Machine-learning estimates for known or invented materials

Task: estimate the ML-HSE06 result for La7ScMn4O16 in P42/ncm.
Answer: estimated E_gap 2.36 eV

Task: estimate the ML-r2SCAN result for the ordered Rb0.4Na0.6LuO2(0001) surface in R-3m.
Answer: surface energy γ 0.67 J m⁻²

Task: estimate the ML-r2SCAN+U result for K3GeAl2O8 in P-3m1 (remark: without LO-TO splitting).
Answer: maximum zone-center phonon frequency (no LO-TO splitting) 1024 1/cm

Q: What does ML-r2SCAN+rVV10 give for a neutral vacancy on the Ag sublattice in AgCd2GaTe4 in I-42m (Ag-rich regime)?
A: The ΔE_f is 0.63 eV.

Q: What does ML-r2SCAN+rVV10 give for Ba3Au3As2 in Cmcm?
A: The modulus of rigidity (G) is 22.1 GPa.

Q: What does ML-r2SCAN give for SiO2/HfO2 (amorphous, oxide dipole layer with Ba/La = 75/25) (remark: a learned potential made the glass; this method failed a lab check; the HfO2 is largely crystalline)?
A: The Vth change is -1.213 V.

Task: estimate the ML-r2SCAN on a learned potential's paths result for interstitial Zn (Zn_i) diffusion in ZnBGaO4 in R3m (ion charge: 2, path: the easiest).
Answer: E_mig 0.44 eV

Q: What does an ML model of the study of adsorption in HSE06+D4 (starting from r2SCAN's structures) give for the Hf3NbN4(10-14) surface in R-3m?
A: The ΔE_H* (HSE06+D4) is -0.75 eV.

Q: What does ML-r2SCAN give for the LuW–a-HfO2 interface, with 7 interfacial O atoms per nm² (remark: a learned potential made the glass; this method failed a lab check)?
A: The Φ_m,eff is 3.37 eV.

Task: estimate the ML-HSE06 result for Mg2GeTeO6 in I212121.
Answer: formation energy per atom -1.91 eV/atom

Q: What does an ML model of the study of adsorption in HSE06+D4 (starting from r2SCAN's structures) give for the (11-3) surface of Li9Ga20B30 in C2/m?
A: The ΔE_Cl* (HSE06+D4) is -1.99 eV.

Task: estimate the ML-r2SCAN on a learned potential's paths result for S vacancy migration in TiRu3S8 in Immm (path: the easiest).
Answer: E_mig 1.32 eV

Q: What does ML-r2SCAN give for Sr3Pd on amorphous ZrO2 with 7 O/nm² between them (remark: a learned potential made the glass)?
A: The work of separation with slabs frozen at the interface geometry is 3.04 J m⁻².

Task: estimate the ML-r2SCAN result for Ag5GaSi2O8 in P-4.
Answer: total (electronic + ionic) dielectric constant 10.5

Task: estimate the ML-r2SCAN result for the Ta5Ti8Pt10Au3(0001) surface in P-6m2.
Answer: vacuum work function 4.37 eV

Q: What does ML-r2SCAN+rVV10 give for CsH3PS3F in P21/c?
A: The estimated E_gap is 3.71 eV.

Task: estimate the ML-r2SCAN+rVV10 result for Ba3Pb2(AcO3)3Cl in C222_1.
Answer: bulk elastic modulus 72 GPa

Q: What does ML-r2SCAN with HSE06 band edges give for a vacancy on the Pa sublattice in RbLiPaS3 in Cmcm (remark: further charges may be stable)?
A: The (0/-) charge transition level above the VBM is 1.14 eV.

Task: estimate the ML-r2SCAN result for ordered Cd3In0.5Ga0.5Si in Imm2.
Answer: modulus of rigidity (G) 17.1 GPa

Task: estimate the ML-r2SCAN result for Sr6Si2NH in Fm-3m.
Answer: hole effective mass 0.274 mₑ

Q: What does ML-r2SCAN+rVV10 give for Nd4Dy2HfMnSe6O6 in P2 (remark: 4f levels left out)?
A: The estimated E_gap is 1.99 eV.

Task: estimate the ML-RPBE result for the α-platinum(IV) oxide(10-10) surface in P6_3mc.
Answer: adsorption energy of OH calculated with the RPBE functional 0.76 eV

Q: What does ML-r2SCAN give for Zr5Si3 on a diamond(111) substrate?
A: The interface energy per unit area is 3.19 J m⁻².

Q: What does ML-r2SCAN+rVV10 give for Nd(0001)/LiPb(11-20) (remark: this method failed a lab check)?
A: The work of separation per unit area is 1.74 J m⁻².